# Machine-learning estimates for known or invented materials (not calculations)

K₄NaBr₅ (potassium sodium bromide) (I4/m) / ML-r²SCAN+SOC / valence spin splitting 0.00 meV
BaAl₂As₂O₇ (R32) / ML-r2SCAN / size of hydrostatic d 0.00 pC/N
Fe₂Rh₃GaO₉ (iron rhodium gallium oxide) (Cmcm) / ML-r²SCAN+U+rVV10 / Young's modulus 200 GPa
EuYGe₂O₇ (C2) / ML-r²SCAN+U / distance to the next valence band of its spin 0.050 eV